# ML estimates for real and hypothetical materials (not first-principles results)

We ran an ML model of a dielectric-dependent hybrid with spin–orbit coupling on a β-Al1.5In0.25Ga0.25O3/β-Al1.25In0.5Ga0.25O3 heterostructure on β-Al0.5Ga1.5O3(−201) (remark: this method failed a lab check) and found that its electron barrier from the first layer into the second is -0.4 eV.
We ran ML-r2SCAN on a-Si0.62La0.21Y0.17O1.68N0.09 (remark: a learned potential made the glass) and found that its formation energy is -3.1 eV/atom.
We ran ML-r2SCAN on Ti5AlSb3 (titanium aluminum antimonide) (P63/mcm) and found that its shear modulus is 76 GPa.
We ran ML-r2SCAN on Ge in dilute solid solution in bcc Cr and found that its heat of solution from its element is 0.0 eV.
When La2VBi4 (P-4m2) is calculated with ML-r2SCAN, the bulk modulus is 54 GPa.
When Zr4Nb4C3S5 (I4/m) is calculated with ML-r2SCAN+rVV10, the bulk modulus is 155 GPa.
When C7H8IN (P212121) is calculated with ML-HSE06, the predicted band gap is 4.1 eV.
When the hafnium ditelluride/α-In2Se3 monolayer (tetrahedral indium down) contact is calculated with ML-r2SCAN+rVV10, the unrelaxed work of separation is 0.3 J/m².
When Cl on S's site in IrSbS (Pbca) is calculated with ML-HSE06 (remark: further charges may be stable), the transition level above valence band (+1/0) is 1.7 eV.
When hexagonal titanium(0001)/cubic diiridium phosphide (110) is calculated with ML-r2SCAN+rVV10 (remark: this method failed a lab check), the work of separation is 5.6 J/m².
We ran ML-r2SCAN+rVV10 on a (100)-oriented surface of CrO3 (chromium oxide) (Ama2) (from the bulk band edges) and found that its ionization potential is 8.8 eV.
When the platinum(110)/platinum ditelluride monolayer contact is calculated with ML-r2SCAN+rVV10 with HSE06 band edges (remark: this method failed a lab check), the electron barrier is 1.0 eV.
We ran ML-r2SCAN on TlGa3Al4Si16 (thallium gallium aluminum silicide) (P1) and found that its shear modulus is 56 GPa.
We ran ML-r2SCAN+rVV10 on a-HfO2–Ga2O3–SiO2 (93.3 mol% HfO2, 2.6 mol% Ga2O3, 4.1 mol% SiO2) (remark: a learned potential made the glass) and found that its formation energy is -3.6 eV/atom.
We ran ML-r2SCAN on ZnIn2S4 (zinc indium sulfide) (I-4) (remark: without LO-TO splitting) and found that its highest zone-center phonon frequency is 330 cm⁻¹.
We ran ML-r2SCAN on the Sr–Mn antisite pair in Mn2Sr intermetallic (Fddd) (charge: 0) and found that its energy to exchange two nearby atoms is 1.9 eV.
We ran ML-r2SCAN on a neutral Zr vacancy in Ba3Zr2O7 (P-1) (Zr-rich) and found that its formation energy is 15.1 eV.
When the silver(110)/tin diselenide monolayer contact is calculated with ML-r2SCAN+rVV10 with HSE06 band edges (remark: this method failed a lab check), the electron barrier is 0.0 eV.
We ran ML-r2SCAN on TcV intermetallic (Cmcm) and found that its plasma frequency is 5.4 eV.
When a Si0.375Ge0.625/In0.6875Ga0.3125As0.0625P0.9375 heterostructure on GaAs(001) is calculated with ML-HSE06 with spin–orbit coupling (remark: this method failed a lab check), the electron barrier from the first layer into the second is 0.1 eV.
We ran an ML model of a dielectric-dependent hybrid with spin–orbit coupling on β-AlIn0.5Ga0.5O3/β-Al0.5In0.25Ga1.25O3 on β-AlIn0.25Ga0.75O3(−201) (remark: this method failed a lab check) and found that its hole barrier from the first layer into the second is 0.1 eV.
We ran ML-r2SCAN on Mg4Ir2BeCo intermetallic (P-6m2) and found that its formation energy is -0.3 eV per atom.
We ran ML-r2SCAN on the 6H-SiC(000-1)/WNi4 interface and found that its interface energy is 1.3 J/m².
When ordered Ba2.25Ca0.75Ta2SnS3(31-2) (Cm) is calculated with ML-r2SCAN+rVV10, the surface energy is 0.8 J/m².
When the titanium ditelluride/tin monosulfide monolayer contact is calculated with ML-r2SCAN+rVV10 with HSE06 band edges (remark: this method failed a lab check), the electron barrier is 1.7 eV.
We ran ML-r2SCAN with HSE06 band edges on the 4H-SiC(0001)/YSn3 interface (remark: this method failed a lab check) and found that its electron barrier is 1.4 eV.
We ran ML-r2SCAN on Ti2Mn8V5Fe5 intermetallic (P3221) and found that its plasma frequency is 2.9 eV.
We ran ML-r2SCAN+rVV10 on a (310)-oriented surface of RbCdInP2 (rubidium cadmium indium phosphide) (C2/m) and found that its ionization potential is 3.9 eV.
When Li3Bi9O8F14 (R-3m) is calculated with ML-r2SCAN+rVV10, the bulk modulus is 77 GPa.
We ran an ML model of the study of a defect (r2SCAN, against HSE06's band edges) on nitrogen-site carbon in ordered In0.25Al0.75N (Cm) (remark: further charges may be stable) and found that its defect's formation energy in mid-gap, under the growth that favours it is 3.6 eV.
When O on Bi's site in Bi2Ge2S5 (P-3m1) is calculated with ML-HSE06 (remark: further charges may be stable), the transition level above valence band (+1/0) is 0.4 eV.
When amorphous Sb23Si12Se65 is calculated with ML-r2SCAN with HSE06's shift (remark: a learned potential made the glass; this method failed a lab check), the predicted Tauc gap is 1.7 eV.